Machine-learning estimates, not calculations

- Pm-3m HfRu(100) on P-3m1 Hf2N2S(01-11): ML-estimated r²SCAN+rVV10 (remark: this method failed a lab check: work of separation) work of interfacial separation 2.43 J/m2
- film of cubic YZn(100) on A15 Nb3Au(110): ML-estimated r²SCAN+rVV10 work of interfacial separation 3.57 J/m2
- film of cubic MgAl2O4(110) on palmierite-type Ba3V2O8(01-12): ML-estimated r²SCAN+rVV10 work of interfacial separation 1.48 J/m2
- film of trigonal Ni2In3(10-10) on orthorhombic CsPbBr3(010): ML-estimated r²SCAN+rVV10 (remark: this method failed a lab check: work of separation) work of interfacial separation 0.73 J/m2
- film of cubic CsCl(110) on monoclinic Cu2GeSe3(010): ML-estimated r²SCAN+rVV10 work of interfacial separation 0.26 J/m2
- film of hexagonal Zr5Al3C(0001) on hexagonal Hf5Ge3(0001): ML-estimated r²SCAN+rVV10 work of interfacial separation 4.32 J/m2
- film of cubic LaRu2(110) on rhombohedral Ti5Al2C3(0001): ML-estimated r²SCAN+rVV10 work of interfacial separation 4.18 J/m2
- Ag(001) on Sc-terminated ScB2(0001): ML-estimated r²SCAN+rVV10 (remark: this method has passed no lab check, and failed one on pairs that react) work of separation (WoS) 2.84 J/m2
- film of cubic MgAu(110) on orthorhombic Ag2GeS3(100): ML-estimated r²SCAN+rVV10 (remark: this method failed a lab check: work of separation) work of interfacial separation 0.94 J/m2
- film of orthorhombic SrZrO3(101) on cubic Li2S(110): ML-estimated r²SCAN+rVV10 work of interfacial separation 1.21 J/m2
- Fd-3m TiW(110) [bcc (110)] on P-3m1 MgCl2(0001): ML-estimated r²SCAN+rVV10 (remark: this method failed a lab check: work of separation) work of interfacial separation 0.26 J/m2
- film of orthorhombic HfTe5(021) on hexagonal WC(10-11): ML-estimated r²SCAN+rVV10 work of interfacial separation 2.06 J/m2
- P4/mmm NbRu(101) on P213 FeSi(100): ML-estimated r²SCAN+rVV10 (remark: this method failed a lab check: work of separation) work of interfacial separation 4.88 J/m2
- Ag(001) on ZrSi(210): ML-estimated r²SCAN+rVV10 (remark: this method has passed no lab check, and failed one on pairs that react) work of separation (WoS) 2.14 J/m2
- film of hexagonal C(0001) on rhombohedral CaCN2(01-12): ML-estimated r²SCAN+rVV10 (remark: this method failed a lab check: work of separation) work of interfacial separation 0.29 J/m2
- Fd-3m YIr2(100) on P42/nmc ZrO2(001): ML-estimated r²SCAN+rVV10 (remark: this method failed a lab check: work of separation) work of interfacial separation 2.22 J/m2
- P-6m2 LiPd(10-10) on Fm-3m Rb2SnCl6(110): ML-estimated r²SCAN+rVV10 (remark: this method failed a lab check: work of separation) work of interfacial separation 1.26 J/m2
- film of MgCu2-type HfMo2(100) on monoclinic ZrS3(001): ML-estimated r²SCAN+rVV10 (remark: this method failed a lab check: work of separation) work of interfacial separation 2.87 J/m2
- film of tetragonal W2B(001) on trigonal Ce2N2Se(01-11): ML-estimated r²SCAN+rVV10 (remark: this method failed a lab check: work of separation) work of interfacial separation 3.1 J/m2
- film of rhombohedral CuAlO2(01-12) on trigonal CaMg2As2(0001): ML-estimated r²SCAN+rVV10 work of interfacial separation 0.73 J/m2
- film of orthorhombic CdP2(110) on monoclinic Ga2Se3(010): ML-estimated r²SCAN+rVV10 work of interfacial separation 0.69 J/m2
- film of cubic BaO(100) on cubic SrF2(110): ML-estimated r²SCAN+rVV10 work of interfacial separation 0.92 J/m2
- film of β-Co(100) on cubic HfPdSn(110): ML-estimated r²SCAN+rVV10 (remark: this method failed a lab check: work of separation) work of interfacial separation 3.73 J/m2
- P-3m1 CaMg2Bi2(10-11) on P42/mnm MnF2(101): ML-estimated r²SCAN+rVV10 work of interfacial separation 0.85 J/m2